# ML estimates for known or invented materials (not calculations)

| compound | space group | method | result |
|---|---|---|---|
| KAl<sub>3</sub>O<sub>6</sub>(0001) surface | P6<sub>3</sub>/m | ML-r2SCAN | adsorption energy of COOH by r2SCAN -0.6 eV |
| Pt<sub>2</sub>SiFe(110) surface | Fm-3m | ML-RPBE | adsorption energy of CH3 by RPBE 0.8 eV |
| V<sub>2</sub>Co<sub>3</sub>In<sub>3</sub>(001) surface | Immm | ML-BEEF-vdW, on RPBE's structures | adsorption energy of H by BEEF-vdW 0.1 eV |
| BaHgO<sub>2</sub>(0001) surface | P6<sub>3</sub>22 | ML-RPBE | adsorption energy of C by RPBE 4.3 eV |
| ordered Hf<sub>0.375</sub>Zr<sub>0.625</sub>Ir(01-12) surface | R-3m | ML-RPBE | adsorption energy of CH3 by RPBE 0.3 eV |
| Y<sub>4</sub>PdPt<sub>3</sub>(100) surface | Pmm2 | an ML model of the study of adsorption in HSE06 (starting from r2SCAN's structures) | adsorption energy of S by HSE06 -2.6 eV |
| Mn<sub>5</sub>Co<sub>6</sub>Ga(010) surface | Cmmm | an ML model of the study of adsorption in HSE06+D4 (starting from r2SCAN's structures) | adsorption energy of C by HSE06+D4 1.3 eV |
| InTiSe(100) surface | P2<sub>1</sub>3 | an ML model of the study of adsorption in HSE06 (starting from r2SCAN's structures) | adsorption energy of S by HSE06 -1.4 eV |